# Neural-network predictions for possibly hypothetical materials

[ML-r²SCAN with HSE06 band edges] film of TaIr₃ on Ga₂AsP(110) (remark: this method failed a lab check): Schottky barrier Φn = 0.91 eV
[ML-r²SCAN with HSE06 band edges] ErAu on 3C-SiC(110) (remark: this method failed a lab check; 4f levels left out): Schottky barrier Φn = 0.72 eV
[ML-r²SCAN with HSE06 band edges] film of Y₃Ge₅ on AlGaN₂(0001) (remark: this method failed a lab check): Schottky barrier Φn = 1.69 eV
[ML-r²SCAN with HSE06 band edges] film of LaOs₂ on aluminum nitride (0001) (remark: this method failed a lab check): Schottky barrier Φn = 2.56 eV
[ML-r²SCAN with HSE06 band edges] ZrRh3 on CdZnTe2(001) (remark: this method failed a lab check): Schottky barrier Φn = 0.76 eV
[ML-r²SCAN with HSE06 band edges] film of Zr₂Pd on α-Ga₂O₃(0001) (remark: this method failed a lab check): Schottky barrier Φn = 0.00 eV
[ML-r²SCAN with HSE06 band edges] film of MoIr on zinc selenide (001) (remark: this method failed a lab check): Schottky barrier Φn = 1.47 eV
[ML-r²SCAN with HSE06 band edges] ZrNi on ZnO(000-1) (remark: this method failed a lab check): Schottky barrier Φn = -0.09 eV